Estimated by a model fitted to DFT

According to ML-estimated r²SCAN+rVV10, P6222 NbGe2(10-10) on Im-3m W(110) has a work of separation of 4.04 J/m².
At the ML-estimated r²SCAN+rVV10 level, Pm-3m HoMg(100) on R-3c Ni3C(10-14) shows a work of separation of 4.03 J/m².